Machine-learning estimates, not calculations

At the ML-predicted HSE06 level, Sc on the Hf sublattice as a nearest neighbour of Cr at an interstitial site in ferroelectric orthorhombic HfO2 shows a binding energy, neutral complex from neutral partners of 3.61 eV.

At the ML-HSE06 level, F at a site normally held by O with W on the Zr sublattice as its nearest neighbour in monoclinic ZrO2 shows a complex binding energy with E_F at the conduction band's bottom of 0.39 eV.

According to estimated HSE06, the Be_Si-Te_C complex in 4H-SiC (remark: shallow levels aren't counted) has a +1/0 level relative to the VBM of 0.23 eV.

According to ML-estimated HSE06, a nearest-neighbor pair of a Li atom at an interstitial site and C at an O site in α-Al2O3 has a binding energy of the pair in charge state -1 of 1.87 eV.